Properties predicted by machine learning for known or invented materials (not calculations)

ML-r²SCAN+rVV10 predicts that amorphous (Ga2O3)0.94(In2O3)0.06 (remark: a learned potential made the glass) has a mass density of 5.37 g/cm3.

ML-r²SCAN+rVV10 gives amorphous (Ta2O5)0.398(Ga2O3)0.372(ZrO2)0.23 (remark: a learned potential made the glass) a mass density of 6.47 g/cm3.

ML-r²SCAN predicts that amorphous Fe72P16Hf12 (remark: a learned potential made the glass) has a mass density of 8.55 g/cm3.

ML-r²SCAN gives amorphous Co71Si13B16 (remark: a learned potential made the glass) a mass density of 7.85 g/cm3.

ML-r²SCAN+rVV10 predicts that amorphous (Ta2O5)0.573(Al2O3)0.245(SiO2)0.182 (remark: a learned potential made the glass) has a mass density of 6.13 g/cm3.

ML-r²SCAN+rVV10 predicts that amorphous Ge49Te30S21 (remark: a learned potential made the glass) has a mass density of 4.84 g/cm3.

ML-r²SCAN predicts that amorphous Fe50Ge6Si44 (remark: a learned potential made the glass) has a mass density of 6.16 g/cm3.

ML-r²SCAN+rVV10 gives amorphous In67Si24Mg9 oxide (remark: a learned potential made the glass) a mass density of 5.57 g/cm3.

ML-r²SCAN+rVV10 predicts that amorphous (TiO2)0.67(WO3)0.16(HfO2)0.11(SnO2)0.06 (remark: a learned potential made the glass) has a mass density of 5.27 g/cm3.

ML-r²SCAN+rVV10 predicts that amorphous (In2O3)0.681(SiO2)0.168(GeO2)0.151 (remark: a learned potential made the glass) has a mass density of 6.26 g/cm3.

ML-r²SCAN+rVV10 gives amorphous Zr40Ti33Ge27 oxide (remark: a learned potential made the glass) a mass density of 4.63 g/cm3.

ML-r²SCAN+rVV10 predicts that amorphous Si0.59B0.41O0.879N0.611 (remark: a learned potential made the glass) has a mass density of 2.31 g/cm3.

ML-r²SCAN gives amorphous W70Cu30 (remark: a learned potential made the glass) a mass density of 16.29 g/cm3.

ML-r²SCAN+rVV10 gives amorphous In56Nb35Al9 oxide (remark: a learned potential made the glass) a mass density of 5.79 g/cm3.

ML-r²SCAN+rVV10 gives amorphous (HfO2)0.64(ZrO2)0.28(SiO2)0.08 (remark: a learned potential made the glass) a mass density of 7.82 g/cm3.

ML-r²SCAN+rVV10 predicts that amorphous Sb39Se56S5 (remark: a learned potential made the glass) has a mass density of 5.13 g/cm3.

ML-r²SCAN gives amorphous Zr72Mo10Co9Al9 (remark: a learned potential made the glass) a mass density of 6.71 g/cm3.

ML-r²SCAN+rVV10 gives amorphous (Al2O3)0.333(ZrO2)0.374(P2O5)0.171(Nb2O5)0.122 (remark: a learned potential made the glass) a mass density of 3.76 g/cm3.

ML-r²SCAN gives amorphous Co57Zr20B23 (remark: a learned potential made the glass) a mass density of 7.73 g/cm3.

ML-r²SCAN+rVV10 predicts that amorphous (B2O3)0.423(CaO)0.54(Al2O3)0.036 (remark: a learned potential made the glass) has a mass density of 2.62 g/cm3.

ML-r²SCAN+rVV10 gives amorphous Ge48Si45Bi7 oxide (remark: a learned potential made the glass) a mass density of 3.29 g/cm3.

ML-r²SCAN+rVV10 gives amorphous Si0.45Zr0.24Al0.18Ba0.13O1.339N0.294 (remark: a learned potential made the glass) a mass density of 3.82 g/cm3.

ML-r²SCAN+rVV10 predicts that amorphous P85Si15 oxide (remark: a learned potential made the glass) has a mass density of 2.52 g/cm3.

ML-r²SCAN+rVV10 gives amorphous Al47W31Si22 oxide (remark: a learned potential made the glass) a mass density of 4.01 g/cm3.